Machine-learning estimates, not calculations

At the ML-estimated r2SCAN level, Cl_int in the +3 charge state in SiC in F-43m (3C) shows a hopping barrier for long-range diffusion of 2.63 eV.
According to surrogate r2SCAN, the +2 state of interstitially diffusing Si in Cu2O in Pn-3m (cuprite) has an energy barrier for diffusion (excluding formation) of 0.91 eV.
At the ML-estimated HSE06 level, C on O's site next to Ga on Si's site in hafnon, HfSiO4 shows a Fermi-level-dependent binding energy at mid-gap of 0.28 eV.
According to estimated HSE06, the B_Mg-La_Mg complex in rock-salt MgO has a fixed-charge binding energy (q = +2) of 0.13 eV.
According to estimated HSE06, Re_Ti–V_Ti pair, q = -1 in TiO2 in I41/amd (anatase) has a migration barrier of 2.87 eV.
At the ML-estimated HSE06 level, substitutional N on the O site adjacent to the Sn-on-Al substitution in corundum (Al2O3) (remark: shallow levels aren't counted) shows a +4/+2 level, VBM-referenced of 0.52 eV.
According to ML-HSE06, a vacancy of O next to interstitial Li in monoclinic HfO2 (remark: shallow levels aren't counted) has a position of the +3/+1 level above the VBM of 3.4 eV.
At the ML-estimated HSE06 level, W in place of one In atom beside Se replacing an O atom in bixbyite In2O3 in Ia-3 shows a binding energy with pair and constituents neutral of 0.16 eV.
At the ML-estimated HSE06 level, the nearest-neighbour configuration of As substituting for Zr and La at a site normally held by Zr in monoclinic ZrO2 shows a binding energy (attraction positive) for As_Zr(-3) + La_Zr(-1) → As_Zr–La_Zr(-4) of -0.15 eV.
According to estimated HSE06, the 1NN complex of Ga substituting for Hf with a single Sb atom replacing Hf in HfZrO4 in Pc (an ordered alloy) has a binding energy of the neutral pair of 3.74 eV.
At the ML-HSE06 level, the nearest-neighbour configuration of the Li interstitial and a single C interstitial in α-quartz SiO2 (remark: shallow levels aren't counted) shows a ε(+1/0) measured down from the conduction band edge of 3.81 eV.
According to ML-estimated HSE06, one Ge atom in place of a host Ga atom adjacent to an extra Ga atom between lattice sites in hexagonal GaN has a binding energy (attraction positive) for Ge_Ga(+1) + Ga_i(+1) → Ge_Ga–Ga_i(+2) of -0.23 eV.
According to ML-estimated HSE06, a nearest-neighbor pair of O at a N site and Ga substituting for B in c-BN (remark: shallow levels aren't counted) has a transition level for +1/0 relative to the VBM of 4.15 eV.
According to surrogate r2SCAN, Co migration by the interstitial mechanism in Y3Al5O12 in Ia-3d (garnet, charge +1) has a migration energy of 0.62 eV.
According to surrogate HSE06, a complex of a carbon atom at an interstitial site and interstitial potassium in germanium has an equilibrium binding energy at the valence band's top of 0.47 eV.
At the surrogate HSE06 level, Mg on Si's site next to interstitial C in β-Si3N4 (remark: shallow levels aren't counted) shows a charge transition level (+2/+1) below the conduction band minimum of 5.58 eV.
According to estimated r2SCAN, interstitial Ag atoms, q = 0 in AlN in P63mc (wurtzite) has a migration barrier of 0.68 eV.
According to estimated HSE06, one Cd atom in place of a host Be atom paired with interstitial C at nearest-neighbour distance in wurtzite BeO (remark: shallow levels aren't counted) has a transition level above valence band (+2/+1) of 3.16 eV.
According to ML-HSE06, Al on Ge's site next to Sr on Ge's site in tetragonal GeO2 has a binding energy of the complex formed via Al_Ge(-1) + Sr_Ge(-2) → Al_Ge–Sr_Ge(-3) of -0.74 eV.
According to ML-estimated r2SCAN, vacancy-mediated Sr_Ga (V_Ga partner) [-4] in zinc-blende GaAs has a migration barrier of 2.38 eV.
According to ML-estimated HSE06, Li on Ti's site next to S on O's site in antiferrodistortive SrTiO3 has a binding energy of the pair in charge state -1 of 0.98 eV.
At the ML-predicted HSE06 level, the nearest-neighbour configuration of interstitial Be and an interstitial Be atom in C in Fd-3m (remark: shallow levels aren't counted) shows an energy of the +2/+1 transition above the valence band top of 1.6 eV.
At the ML-HSE06 level, Fe replacing a B atom next to an extra, interstitial O atom in zinc-blende BAs (remark: shallow levels aren't counted) shows a E(+1/-1) − E_VBM of 0.75 eV.
At the ML-estimated HSE06 level, the Al_In substitutional defect next to Be occupying one Zn site in InGaZnO4 in P2/m (an ordered alloy) (remark: shallow levels aren't counted) shows a thermodynamic +1/0 level above the valence band of 0.39 eV.